Estimates, from a fitted model

# ML-estimated characteristic Debye temperature [kelvin]
BaNi₅S₃ | 323
TmRh₃B₂ | 475
Nb₀.₈₃Zr₀.₁₇ | 247
F-43m AsBiLu | 174
Gd₃Ag₂ | 157
SrCuGe₃ | 307
EuZrPt | 182
Zr₀.₈Ni₀.₂ | 241
NiVH₃C₀.₉₅N₀.₀₅O₄ | 440
MgCaS₂ | 461
C₃H₇O₉Te | 273
GeCuSn | 268
V₃Co | 535
BErMn₄ | 418
MoCoSb | 330
MgNiSi | 467